a-Ta0.76La0.24O2.26 by ML-r²SCAN+rVV10 (remark: a learned potential made the glass) -> density 7.4 g/cm³
a-Zr0.48Hf0.21Ti0.21La0.1O1.95 by ML-r²SCAN+rVV10 (remark: a learned potential made the glass) -> density 6.1 g/cm³
a-TaLiOxNy (Ta:Li = 90:10, O:N = 50:50) by ML-r²SCAN+rVV10 (remark: a learned potential made the glass) -> density 8.6 g/cm³
a-Ta0.52Hf0.48O2.26 by ML-r²SCAN+rVV10 (remark: a learned potential made the glass) -> density 8.5 g/cm³
Al54Ni46 metallic glass by ML-r²SCAN (remark: a learned potential made the glass) -> density 5.5 g/cm³
amorphous Co55B15Si30 by ML-r²SCAN (remark: a learned potential made the glass) -> density 7.0 g/cm³
a-Ga0.67In0.24Zn0.09O1.45 by ML-r²SCAN+rVV10 (remark: a learned potential made the glass) -> density 5.7 g/cm³
a-La0.81Bi0.19O1.5 by ML-r²SCAN+rVV10 (remark: a learned potential made the glass) -> density 6.6 g/cm³
a-Ta0.56Nb0.23Bi0.21O2.29 by ML-r²SCAN+rVV10 (remark: a learned potential made the glass) -> density 7.0 g/cm³
a-Si0.59La0.41O1.795 by ML-r²SCAN+rVV10 (remark: a learned potential made the glass) -> density 4.3 g/cm³
amorphous Hf73Ta15Si12 oxide by ML-r²SCAN+rVV10 (remark: a learned potential made the glass) -> density 8.4 g/cm³
a-SiMgOxNy (Si:Mg = 87:13, O:N = 90:10) by ML-r²SCAN+rVV10 (remark: a learned potential made the glass) -> density 2.4 g/cm³
a-Ti0.28Si0.26Ge0.26Ta0.2O2.1 by ML-r²SCAN+rVV10 (remark: a learned potential made the glass) -> density 4.1 g/cm³
a-Ba0.46Ge0.29La0.25O1.415 by ML-r²SCAN+rVV10 (remark: a learned potential made the glass) -> density 5.4 g/cm³
a-As14Sb6Se70Ta10 by ML-r²SCAN+rVV10 (remark: a learned potential made the glass) -> density 5.0 g/cm³
a-SiLaOxNy (Si:La = 89:11, O:N = 78:22) by ML-r²SCAN+rVV10 (remark: a learned potential made the glass) -> density 3.0 g/cm³